## Lu2Mg3Mn3Be2O19 (P-6m2)
ML-r²SCAN+U results
elastic shear modulus: 62 GPa

## Rb2Zn3Sb3 (P63/mcm)
ML-r²SCAN+rVV10 results
elastic shear modulus: 14.7 GPa

## Zr₁₀Pb₃Pd₃ (P6̄2m, No. 189)
ML-r²SCAN results
elastic shear modulus: 49 GPa

## Sr₅Mn₅Te₁₄ (C2, No. 5)
ML-r²SCAN+U results
elastic shear modulus: 11.8 GPa

## Nb₁₀Ge₆S (P6₃, No. 173)
ML-r²SCAN results
elastic shear modulus: 95 GPa

## In₁₀Se₃S₃N₆ (P1̄, No. 2)
ML-r²SCAN+rVV10 results
elastic shear modulus: 34.5 GPa

## MgV₄Os₅ (P4/mmm, No. 123)
ML-r²SCAN results
elastic shear modulus: 131 GPa

## La8Al3SbTe4 (R-3m)
ML-r²SCAN+rVV10 results
elastic shear modulus: 27.7 GPa

## PdPt₄Cu (P4/mmm, No. 123)
ML-r²SCAN results
elastic shear modulus: 70 GPa

## Ba₄Ca₅Ag₉Ir₂Pd₂ (C2/c, No. 15)
ML-r²SCAN results
elastic shear modulus: 18.3 GPa

## Mn₈Cu₃Pd₂Pt₃ (P4̄, No. 81)
ML-r²SCAN results
elastic shear modulus: 65 GPa

## V2PtC (P63/mmc)
ML-GGA-PBEsol results
elastic shear modulus: 124 GPa